Estimated by a model fitted to DFT

ML-estimated HSE06 gives the Mg-on-Ga substitution and one Lu atom in place of a host Ga atom side by side in crystalline InGaZnO4, with Ga and Zn ordered in rows a binding energy (positive if they attract) (between neutral defects) of 0.21 eV.
ML-r2SCAN predicts that C_int with charge +2 in ZrSiO4 (zircon-type) has a long-range migration barrier of 1.74 eV.
ML-estimated HSE06 gives Sn on Zr's site next to interstitial Na in monoclinic ZrO2 a binding energy for E_F pinned at the conduction band's bottom of 0.49 eV.
ML-predicted HSE06 predicts that a single Cl atom replacing O directly beside the Fe-on-Al substitution in α-Al2O3 (R-3c) has a binding energy (positive if they attract) (Fermi level at the conduction band's bottom) of 1.24 eV.
ML-estimated HSE06 predicts that the nearest-neighbour configuration of B substituting for Ce and the B-on-Ce substitution in ceria (CeO2) has a binding energy of the pair in charge state -4 of 0.35 eV.
ML-HSE06 gives P on the C sublattice as a nearest neighbour of an interstitial H atom in cubic diamond (C) a pair binding energy at total charge 0 of 1.49 eV.
ML-estimated HSE06 gives one B atom in place of a host Al atom in the first coordination shell of one Mn atom in place of a host Al atom in w-AlN a binding energy with pair and constituents neutral of 0.26 eV.
estimated HSE06 gives As on C's site next to a vacancy of C in β-SiC an energy gain upon As_C(+1) + v_C(0) + e⁻ → As_C–v_C(0) of 1.21 eV.
estimated HSE06 predicts that a sodium interstitial beside a nitrogen atom occupying an oxygen site in hexagonal La2O3 (remark: shallow levels aren't counted) has a thermodynamic charge transition level (+1/0) from the valence band of 2.05 eV.
surrogate HSE06 gives the Zn-on-In substitution and a single Ca atom replacing In on neighbouring sites in bixbyite In2O3 (remark: shallow levels aren't counted) a ε(-1/-2) − E_V of 1.5 eV.
estimated HSE06 gives S on O's site next to interstitial vanadium (V, which isn't a vacancy) in HfSiO4 (I41/amd) a binding energy Eb (energy released on pairing) for neutral pair from neutral constituents of 0.66 eV.
surrogate HSE06 gives tin on the hafnium site neighboring a vanadium interstitial defect in m-hafnium dioxide a binding energy (positive if they attract) (Sn_Hf(-2) + vanadium_i(0) → Sn_Hf–vanadium_i(-2)) of 0.62 eV.
ML-HSE06 gives the N vacancy paired with an extra, interstitial O atom in β-Si3N4 (remark: shallow levels aren't counted) a distance of the -1/-3 level below the conduction band of 0.97 eV.
estimated HSE06 predicts that a germanium atom occupying a titanium site paired with potassium in place of one titanium atom in antiferrodistortive SrTiO3 has a binding energy associated with Ge_Ti(0) + K_Ti(-3) → Ge_Ti–K_Ti(-3) of 0.05 eV.
ML-predicted HSE06 predicts that the Pd_Si-C_i pair in c-Si has an association energy for Pd_Si(-1) + C_i(0) → Pd_Si–C_i(-1) of 1.71 eV.
surrogate r2SCAN predicts that Ge_C bound to a nearest-neighbour C vacancy in TiC (Fm-3m) (rock-salt) has an activation energy for migration of 4.81 eV.